Estimated by a model fitted to DFT

{"formula": "Pnma SrCO3(001) on C2/m Sb2AsS2(20-1)", "xc": "surrogate r2SCAN+rVV10", "work of separation [J/m²]": 0.35}
{"formula": "Ru(0001)/PtSi(011)", "xc": "surrogate r2SCAN+rVV10", "work of separation [J/m²]": 3.71}
{"formula": "F-43m GaP(110) on Fddd Sc2S3(001)", "xc": "surrogate r2SCAN+rVV10", "work of separation [J/m²]": 1.2}
{"formula": "Fd-3m LuIr2(100) on P-3m1 La2O3(01-11)", "xc": "surrogate r2SCAN+rVV10", "remark": "this method failed a lab check: work of separation", "work of separation [J/m²]": 1.51}